According to ML-HSE, DyBr3 in R-3 has an electronic permittivity of 3.26.